Estimates from a network trained on simulations for materials that may not exist:

Calculations on hexagonal Al5FeY3 (P-62m, no. 189) with ML-r²SCAN yield an interband part of Im ε(ω) at a photon energy of 3 eV of 15.